Formula	Space group	System	Theory	Remark	Result
non-crystalline Ta0.78Si0.15Zr0.07Ox	-	-	ML-r2SCAN+rVV10	a learned potential made the glass	density 6.60 g/cm³
Li2Pt2Ag	No. 71	(001) facet	ML-r2SCAN meta-GGA	-	work function 2.89 eV
Ni17Ga6O26	No. 1	T = 300 K	ML-r2SCAN+U	-	isotopically pure lattice thermal conductivity 17.2 W/(m K)
film of PdRe on a-HfO2	-	-	ML-r2SCAN meta-GGA	a learned potential made the glass; this method failed a lab check	effective work function 4.39 eV